Sn3IrCa3 (C2/m) was studied in ML-r2SCAN meta-GGA, where its plasma frequency equals 2.84 eV. Within ML-r2SCAN meta-GGA, Ag3PbBr2F6 (P4) is found to have a heat of formation of -1.35 eV per atom. Within an ML model of a learned potential, amorphous Sb68Al28Hf4 oxide is found to have a density ρ of 4.28 g cm⁻³. Within ML-r2SCAN with HSE06 band edges, a film of HfNi2Ga on GaN (10-10) (remark: this method failed a lab check) is found to have a φBn of 0.79 eV. Within ML-HSE06 + SOC, In0.625Al0.375P/AlAs on InP(001) (remark: this method failed a lab check) is found to have a conduction band offset (AlAs relative to In0.625Al0.375P) of -0.16 eV. Within ML-r2SCAN+rVV10, Nb3Pd2S10 (I4/mmm) is found to have a compression modulus of 50.9 GPa. Within ML-r2SCAN+rVV10, quasi-harmonic to first order, AgGa2Te4 (P-42m) is found to have a r²SCAN orientation-averaged coefficient of linear thermal expansion at 300 K of 9.1 10⁻⁶/K. Within ML-HSE06 hybrid DFT, AuAgCl4 (P4122) is found to have an estimated energy gap of 1.87 eV.